{"compound": "Au2 Ge2 Pt1 Si2", "space_group": "C2/m, no. 12", "method": "ML-DFT (r2SCAN)", "width of the hyperbolic region [eV]": 0.000}